Surrogate-model predictions for possibly hypothetical materials (not calculations)

With ML-DFT-r2SCAN, we obtain for B4Si2O7Se3 [I41/amd, No. 141] (at T = 300 K) a lattice thermal conductivity κ_l in the absence of isotopic disorder of 4 W m⁻¹ K⁻¹.
Calculations on MgPtF6 [P-31c] (at 300 K) with ML-DFT-r2SCAN yield a lattice thermal conductivity κ_l in the absence of isotopic disorder of 8 W m⁻¹ K⁻¹.
Calculations on Sr3Be2AlGa2Ge2N9 [P-1] (at 300 K) with ML-DFT-r2SCAN yield a lattice thermal conductivity κ_l in the absence of isotopic disorder of 9 W m⁻¹ K⁻¹.
With ML-DFT-r2SCAN, we obtain for Sb2(SAs3)3 [P21/c] (at 300 K) a lattice thermal conductivity κ_l in the absence of isotopic disorder of 1.5 W m⁻¹ K⁻¹.
Calculations on BiI2Br [C2/m] (at 300 K) with ML-r2SCAN+rVV10 yield a lattice thermal conductivity κ_l in the absence of isotopic disorder of 0.5 W m⁻¹ K⁻¹.
Calculations on Na2La3YNb2O12 [P4212] (at 300 K) with ML-DFT-r2SCAN yield a lattice thermal conductivity κ_l in the absence of isotopic disorder of 2.3 W m⁻¹ K⁻¹.
Calculations on ordered Ca2Ta0.5Nb0.5WO6 [P21/c, No. 14] (at T = 300 K) with ML-DFT-r2SCAN yield a lattice thermal conductivity κ_l in the absence of isotopic disorder of 5 W m⁻¹ K⁻¹.
Calculations on AlTa2O6 [P21/c] (temperature: 300) with ML-DFT-r2SCAN yield an average lattice thermal conductivity κ_L at room temperature without isotope scattering (Boltzmann transport equation, r2SCAN) of 9 W m⁻¹ K⁻¹.
Calculations on Ac2In(SH)S4 [Amm2] (at 300 K) with ML-DFT-r2SCAN yield a lattice thermal conductivity κ_l in the absence of isotopic disorder of 1.6 W m⁻¹ K⁻¹.
With ML-r2SCAN+rVV10, we obtain for Cr2TiS4 [Cm, No. 8] (temperature: 300) an average lattice thermal conductivity κ_L at room temperature without isotope scattering (Boltzmann transport equation, r2SCAN) of 8 W m⁻¹ K⁻¹.
With ML-DFT-r2SCAN, we obtain for Tl2NiAs4Se8 [P-1, No. 2] an average lattice thermal conductivity κ_L at room temperature without isotope scattering (Boltzmann transport equation, r2SCAN) of 0.4 W m⁻¹ K⁻¹.
Calculations on Bi2S3 [C2/m] (at 300 K) with ML-r2SCAN+rVV10 yield a lattice thermal conductivity κ_l in the absence of isotopic disorder of 1.3 W m⁻¹ K⁻¹.
With ML-DFT-r2SCAN, we obtain for Cu2CdSiS4 [Pmn21] (temperature: 300) an average lattice thermal conductivity κ_L at room temperature without isotope scattering (Boltzmann transport equation, r2SCAN) of 4 W m⁻¹ K⁻¹.
With ML-r2SCAN+U, we obtain for La2BP3O12 [P63/m, No. 176] (at T = 300 K) a lattice thermal conductivity κ_l in the absence of isotopic disorder of 2.7 W m⁻¹ K⁻¹.
With ML-DFT-r2SCAN, we obtain for ordered Zn0.3125Cd0.6875Te0.375S0.625 [I-42d, No. 122] an average lattice thermal conductivity κ_L at room temperature without isotope scattering (Boltzmann transport equation, r2SCAN) of 3 W m⁻¹ K⁻¹.
With ML-r2SCAN+rVV10, we obtain for Sb2Si15As16S15 [P1, No. 1] (temperature: 300) an average lattice thermal conductivity κ_L at room temperature without isotope scattering (Boltzmann transport equation, r2SCAN) of 5 W m⁻¹ K⁻¹.
With ML-DFT-r2SCAN, we obtain for RbGaSe2 [Cmcm, No. 63] (at T = 300 K) a lattice thermal conductivity κ_l in the absence of isotopic disorder of 1.1 W m⁻¹ K⁻¹.
With ML-r2SCAN+rVV10, we obtain for MgGaAlSnAs4 [C2, No. 5] (temperature: 300) an average lattice thermal conductivity κ_L at room temperature without isotope scattering (Boltzmann transport equation, r2SCAN) of 17 W m⁻¹ K⁻¹.
With ML-r2SCAN+rVV10, we obtain for CaLaAgS3 [P21/m, No. 11] (at T = 300 K) a lattice thermal conductivity κ_l in the absence of isotopic disorder of 1.5 W m⁻¹ K⁻¹.
With ML-DFT-r2SCAN, we obtain for antimony(V) oxide [Pmmn, No. 59] an average lattice thermal conductivity κ_L at room temperature without isotope scattering (Boltzmann transport equation, r2SCAN) of 14 W m⁻¹ K⁻¹.
With ML-DFT-r2SCAN, we obtain for RaNb8O14 [Pbam, No. 55] an average lattice thermal conductivity κ_L at room temperature without isotope scattering (Boltzmann transport equation, r2SCAN) of 7 W m⁻¹ K⁻¹.
With ML-r2SCAN+rVV10, we obtain for ordered Mg0.25Zn0.75Te [P-4m2, No. 115] (at T = 300 K) a lattice thermal conductivity κ_l in the absence of isotopic disorder of 13 W m⁻¹ K⁻¹.
With ML-DFT-r2SCAN, we obtain for La3NiAlS7 [P63, No. 173] (at T = 300 K) a lattice thermal conductivity κ_l in the absence of isotopic disorder of 1.7 W m⁻¹ K⁻¹.
With ML-DFT-r2SCAN, we obtain for Sr5Bi2Te2 [P4/mmm, No. 123] an average lattice thermal conductivity κ_L at room temperature without isotope scattering (Boltzmann transport equation, r2SCAN) of 1.4 W m⁻¹ K⁻¹.
Calculations on CaSc2O4 [Cmcm] (at 300 K) with ML-DFT-r2SCAN yield a lattice thermal conductivity κ_l in the absence of isotopic disorder of 11 W m⁻¹ K⁻¹.
Calculations on BaAgTeF [P4/mmm, No. 123] (at T = 300 K) with ML-r2SCAN+rVV10 yield a lattice thermal conductivity κ_l in the absence of isotopic disorder of 1.1 W m⁻¹ K⁻¹.
With ML-DFT-r2SCAN, we obtain for Mg2ZnAs2 [P3m1, No. 156] (at T = 300 K) a lattice thermal conductivity κ_l in the absence of isotopic disorder of 1.8 W m⁻¹ K⁻¹.
Calculations on MgP4Te [P21, No. 4] (at T = 300 K) with ML-r2SCAN+rVV10 yield a lattice thermal conductivity κ_l in the absence of isotopic disorder of 5 W m⁻¹ K⁻¹.
Calculations on Ca(BF4)F [C2/c, No. 15] (at T = 300 K) with ML-DFT-r2SCAN yield a lattice thermal conductivity κ_l in the absence of isotopic disorder of 1.9 W m⁻¹ K⁻¹.
With ML-r2SCAN+rVV10, we obtain for In3AsP2 [Cc] (at 300 K) a lattice thermal conductivity κ_l in the absence of isotopic disorder of 33 W m⁻¹ K⁻¹.
Calculations on CsSbO2 [P-1, No. 2] (at T = 300 K) with ML-DFT-r2SCAN yield a lattice thermal conductivity κ_l in the absence of isotopic disorder of 1.1 W m⁻¹ K⁻¹.
With ML-r2SCAN+rVV10, we obtain for MgSrZnS3 [Pnma, No. 62] (at T = 300 K) a lattice thermal conductivity κ_l in the absence of isotopic disorder of 2.4 W m⁻¹ K⁻¹.